Estimated by a model fitted to DFT

K2UO4(001) (I4/mmm) on a Hf2N2S(0001) (P-3m1) substrate / ML-predicted r2SCAN+rVV10 / W_sep 0.4 J m⁻²
K-ended cubic perovskite-type KMgF3(001) covered by In(101) / ML-predicted r2SCAN+rVV10 (remark: this method failed a lab check: a work of adhesion's change between two substrates) / W_sep 0.3 J m⁻²
GaAs(111)B (F-43m) on a BeTe(111)B (F-43m) substrate / ML-predicted r2SCAN+rVV10 / W_sep 1 J m⁻²
Mo5Si3(110) (I4/mcm) on a NbSb2(10-1) (C2/m) substrate / ML-predicted r2SCAN+rVV10 / W_sep 2.3 J m⁻²